Surrogate-model predictions

Compound  Functional  Remark  Result
Pm-3m CsPbBr3(110) on F-43m Li2AgSb(110)  surrogate r2SCAN+rVV10  -  work per unit area to separate the interface into two free surfaces 0.7 J m⁻²
LaCu₂(101̄1)/NbRu(111) interface  surrogate r2SCAN+rVV10  -  work per unit area to separate the interface into two free surfaces 3.45 J m⁻²
Ta(110)/BaAu₂O₄(112) interface  surrogate r2SCAN+rVV10  this method failed a lab check: work of separation  work per unit area to separate the interface into two free surfaces 6.55 J m⁻²
Pd₂Ge(101̄0)/SiC(100) (F4̄3m) interface  surrogate r2SCAN+rVV10  this method failed a lab check: work of separation  work per unit area to separate the interface into two free surfaces 4.17 J m⁻²
Cd(0001)–ζ-Fe2N-structured Mo₂C(111) interface  surrogate r2SCAN+rVV10  this method has passed no lab check, and failed one on pairs that react  reversible work per unit area to separate the interface into two free surfaces 2.21 J m⁻²
CoSn₂(100)/Cu₃Al(001) interface  surrogate r2SCAN+rVV10  -  work per unit area to separate the interface into two free surfaces 2.04 J m⁻²
Pm-3m FeCo(110) on Fm-3m LaH2(110)  surrogate r2SCAN+rVV10  -  work per unit area to separate the interface into two free surfaces 2.15 J m⁻²
LiPd(101̄1)/Ti₃O(101̄0) interface  surrogate r2SCAN+rVV10  -  work per unit area to separate the interface into two free surfaces 2.69 J m⁻²
NiAl(110)–TiSi-terminated Mn5Si3-structured Ti₅Si₃(101̄1) interface  surrogate r2SCAN+rVV10  this method has passed no lab check, and failed one on pairs that react  reversible work per unit area to separate the interface into two free surfaces 2.84 J m⁻²
LaRu₂(100)/La₂Sn₂O₇(100) interface  surrogate r2SCAN+rVV10  this method failed a lab check: work of separation  work per unit area to separate the interface into two free surfaces 4.03 J m⁻²
Sn(100)/RbSmO₂(0001) interface  surrogate r2SCAN+rVV10  this method failed a lab check: work of separation  work per unit area to separate the interface into two free surfaces 0.33 J m⁻²
Li₂Se(110)/MgTiO₃(101̄4) interface  surrogate r2SCAN+rVV10  -  work per unit area to separate the interface into two free surfaces 0.63 J m⁻²
Be(0001)/Ti₂C(111) interface  surrogate r2SCAN+rVV10  -  work per unit area to separate the interface into two free surfaces 4.39 J m⁻²
NbPd₃(101)/rhombohedral Al₂O₃(011̄2) interface  surrogate r2SCAN+rVV10  this method failed a lab check: work of separation  work per unit area to separate the interface into two free surfaces 2.43 J m⁻²
ZnAl₂O₄(110)/AlInP₂(112) [zincblende (110)] interface  surrogate r2SCAN+rVV10  -  work per unit area to separate the interface into two free surfaces 1.47 J m⁻²
YB₆(110)/YGe(001) interface  surrogate r2SCAN+rVV10  -  work per unit area to separate the interface into two free surfaces 2.6 J m⁻²